Output of a DFT surrogate for real and hypothetical materials (not first-principles results).

vanadium zinc silicide (V2ZnSi3) (space group P-1), (10-2)-oriented surface / ML-r2SCAN / r2SCAN-calculated fluorine adsorption energy ΔE_F: -1.3 eV
PbMnAsO6 (space group C2/c) / ML-r²SCAN+U / effective mass of a hole (m*_h): 1.9 m₀
orthorhombic La(CO3)(OH) (space group P212121), evaluated at temperature T = 300 K / ML-r2SCAN / isotopically pure lattice thermal conductivity: 1.8 W/(m K)
Sb (space group R-3m), dilute limit of Ba doping / ML-r²SCAN+rVV10 / solution energy E_sol (elemental solute reference): -1.1 eV
intermetallic Zr5CoSn3 (space group P63/mcm), Sn_Co + Co_Sn antisite pair, charge: 0 / ML-r2SCAN / formation energy of a close antisite pair: 1.4 eV
C10H24Br6Al2P2 (space group P-1) / ML-r²SCAN+rVV10 / formation energy: -0.4 eV atom⁻¹
Zn0.25Mg0.75S0.9375Se0.0625/In0.125Al0.875P on InSb(001) / ML-HSE06 with spin–orbit coupling (remark: this method failed a lab check) / VBM of Zn0.25Mg0.75S0.9375Se0.0625 relative to In0.125Al0.875P: -1.2 eV
amorphous Sb84Al16 oxynitride with 5% N / an ML model of a learned potential / ρ: 4.5 g/cc
In4GeBi4 (space group Pmm2) / ML-r²SCAN+rVV10 / predicted band gap E_g: 0.0 eV
intermetallic Al6Fe3Cu18Pt2 (space group R-3m) / ML-r2SCAN / free-carrier plasma frequency: 3.4 eV
lanthanum cadmium silver fluoride (LaCd2AgF8) (space group P-1) / ML-r2SCAN / electron effective mass: 0.5 m₀
C2/m Ni3Sn4(001) on Pna21 BiInO3(100) / ML-r²SCAN+rVV10 with HSE06 band edges (remark: this method failed a lab check) / electron injection barrier: 1.6 eV
barium nickel oxide (Ba6Ni2O9) (space group Pmmm), (110)-oriented surface / ML-RPBE / *OH adsorption energy ΔE from RPBE: 0.1 eV
junction between β-Al0.5In0.25Ga1.25O3 and β-AlGaO3 (substrate: β-Al0.5Ga1.5O3(−201)) / an ML model of a dielectric-dependent hybrid with spin–orbit coupling (remark: this method failed a lab check) / CBM of β-AlGaO3 relative to β-Al0.5In0.25Ga1.25O3: 0.6 eV
Pd5N3Ga2 (space group Cmmm) / ML-r2SCAN / formation energy: -0.1 eV atom⁻¹
a-SiO2 with a Mg metal gate / ML-r2SCAN (remark: a learned potential made the glass) / unrelaxed interfacial separation energy per unit area: 1.1 J/m²
cadmium zinc telluride (Cd3ZnTe4) (space group P-43m), zinc antisite on the cadmium site (Zn(Cd)), under the most favorable growth conditions for the defect / ML-r²SCAN+rVV10 with HSE06 band edges (remark: further charges may be stable) / formation energy for E_F in the middle of the band gap: 0.0 eV
K2S (110) contacted by YMg (100) / ML-r²SCAN+rVV10 with HSE06 band edges (remark: this method failed a lab check) / electron injection barrier: 0.2 eV
NiSbVO6 (space group P42nm) / ML-HSE06 / predicted band gap E_g: 2.2 eV
cubic CuI (110) deposited on KCl (100) / ML-r²SCAN+rVV10 with HSE06 band edges / VBM of CuI relative to KCl: 2.6 eV
monolayer ZrNCl on PdTe2 / ML-r²SCAN+rVV10 / unrelaxed separation energy per unit area: 0.2 J/m²
V2O5 (001) contacted by Mo3Te4 (10-11) / ML-r²SCAN+rVV10 with HSE06 band edges (remark: this method failed a lab check) / electron injection barrier: 0.3 eV
Nb, dilute limit of Hf doping / ML-r2SCAN / solution energy E_sol (elemental solute reference): 0.3 eV
ZnSr5Ge2TeO13 (space group R3m) / ML-r2SCAN / electron effective mass: 0.4 m₀